Estimated by a model fitted to DFT

B2 TiRe (111)/tetragonal Sn (100) junction
functional: estimated r²SCAN+rVV10
W_sep: 3.4 J m-2

P63mc ZnO(11-20) on P-4m2 Ga2AsP(112) [zincblende (110)]
functional: estimated r²SCAN+rVV10
W_sep: 1 J m-2

bcc W (110)/orthorhombic Ca3AsN (110) junction
functional: estimated r²SCAN+rVV10
remark: this method failed a lab check: work of separation
W_sep: 1.6 J m-2

trigonal SrMg2N2 (10-11)/trigonal SrMg2As2 (10-11) junction
functional: estimated r²SCAN+rVV10
W_sep: 0.9 J m-2

Pnma FeB(210) on Pnnm CrB4(101)
functional: estimated r²SCAN+rVV10
W_sep: 3.6 J m-2

η′-Cu6Sn5 (110)/orthorhombic Sr2Ge (001) junction
functional: estimated r²SCAN+rVV10
remark: this method failed a lab check: work of separation
W_sep: 1.5 J m-2

C15 NdPt2 (100)/hexagonal LaGa2 (0001) junction
functional: estimated r²SCAN+rVV10
W_sep: 3 J m-2

Fd-3m LaPt2(110) on R32 Ni3S2(01-12)
functional: estimated r²SCAN+rVV10
W_sep: 3.2 J m-2

cubic Pd13Te3 (100)/tetragonal KN3 (001) junction
functional: estimated r²SCAN+rVV10
remark: this method failed a lab check: work of separation
W_sep: 0.6 J m-2

Im-3m Mo(110) on P-6m2 WN(10-10)
functional: estimated r²SCAN+rVV10
W_sep: 3.5 J m-2

hexagonal Nb3S4 (11-20)/monoclinic MoO2 (100) junction
functional: estimated r²SCAN+rVV10
W_sep: 0.6 J m-2

Fd-3m ZnAl2S4(110) on Fm-3m SrF2(110)
functional: estimated r²SCAN+rVV10
W_sep: 0.8 J m-2

CsCl-type HoHg (100)/trigonal SiTe2 (0001) junction
functional: estimated r²SCAN+rVV10
W_sep: 2.6 J m-2

Pm-3m Cu3Au(100) on Fd-3m Ca2Ta2O7(100)
functional: estimated r²SCAN+rVV10
remark: this method failed a lab check: work of separation
W_sep: 1 J m-2

cubic Co2MnSi (110)/cubic Pd3Sn (110) junction
functional: estimated r²SCAN+rVV10
W_sep: 3.7 J m-2

Pt3Sn (111) on a ZrC (001) substrate
functional: estimated r²SCAN+rVV10
remark: this method has passed no lab check, and failed one on pairs that react
W_sep: 2.6 J m-2

antifluorite Ir2P (110)/orthorhombic YSi (010) junction
functional: estimated r²SCAN+rVV10
W_sep: 3.5 J m-2

α-MoB (001)/tetragonal TeO2 (101) junction
functional: estimated r²SCAN+rVV10
remark: this method failed a lab check: work of separation
W_sep: 1.2 J m-2

cubic ZrN (100)/cubic YP (100) junction
functional: estimated r²SCAN+rVV10
W_sep: 1.2 J m-2

P63/mmc Ti2GaC(0001) on P4/mbm YB4(100)
functional: estimated r²SCAN+rVV10
W_sep: 3.1 J m-2

monoclinic Ga2Se3 (010)/rhombohedral KLaO2 (0001) junction
functional: estimated r²SCAN+rVV10
W_sep: 0.3 J m-2

rhombohedral InSe (0001)/tetragonal K2PdCl4 (100) junction
functional: estimated r²SCAN+rVV10
W_sep: 0.1 J m-2

cubic V3Sb (100)/hexagonal Mg (0001) junction
functional: estimated r²SCAN+rVV10
W_sep: 1.8 J m-2

R3m NiS(11-20) on Im-3m Na(100)
functional: estimated r²SCAN+rVV10
W_sep: 1.9 J m-2

L10 MnPt (001)/cubic Pd13Te3 (100) junction
functional: estimated r²SCAN+rVV10
W_sep: 3.5 J m-2

bcc W (100)/TiSi2 (001) [Cmcm] junction
functional: estimated r²SCAN+rVV10
W_sep: 4.7 J m-2

hexagonal Hf (0001)/cubic InP (111)B junction
functional: estimated r²SCAN+rVV10
remark: this method failed a lab check: work of separation
W_sep: 3.3 J m-2

tetragonal MoO2 (101)/aragonite-type NdBO3 (100) junction
functional: estimated r²SCAN+rVV10
remark: this method failed a lab check: work of separation
W_sep: 1.6 J m-2

Pm-3m Cu3Au(110) on R-3m B6P(10-11)
functional: estimated r²SCAN+rVV10
remark: this method failed a lab check: work of separation
W_sep: 3.1 J m-2

scheelite-type ZrGeO4 (001)/trigonal Ge2As2Te5 (0001) junction
functional: estimated r²SCAN+rVV10
W_sep: 0.4 J m-2

Im-3m Li(110) on Fm-3m TiC(100)
functional: estimated r²SCAN+rVV10
W_sep: 1.8 J m-2

cubic Ir3Ge7 (110)/β′-TaRu (101) junction
functional: estimated r²SCAN+rVV10
W_sep: 3.5 J m-2